Within ML-DFT-r2SCAN, CaAg2In (space group Pm) is found to have a universal anisotropy index A^U of 1.50.
Ag-site Ca in Ag2BeS4Si (space group Pc) was studied in ML-r2SCAN with HSE06 band edges (remark: further charges may be stable), where its charge-state transition level (+1/0) under the CBM equals 0.23 eV.
AgMg2Tm3 (space group P4/mmm) was studied in ML-DFT-r2SCAN, where its ρλ product along the least favorable axis equals 17.5 ×10⁻¹⁶ Ω m².
Within ML-DFT-r2SCAN, Dy7Ga2Sr3 (space group C2/m) is found to have an interband contribution to ε_2 at 5 eV of 4.00.
Ca3S6Ti2V (space group P-3m1) was studied in ML-DFT-r2SCAN, where its magnitude of the spin polarisation of the Fermi-level density of states equals 0.5 %.
Within ML-r2SCAN+rVV10, a P-421m BaS3(101)/P-4m2 AlGaAs2(100) [zincblende (110)] stack is found to have a closest atomic contact across the interface of 2.29 angstrom.
Cl4CrGe18H38O4Zn2 (space group P-1) was studied in ML-r2SCAN+rVV10, where its conduction-band density-of-states effective mass equals 3.3 m_e.
Within ML-r2SCAN+U, the (10-10) face of CsF4Rh (space group P3) (from the bulk band edges) is found to have a conduction band minimum below the vacuum level of 3.51 eV.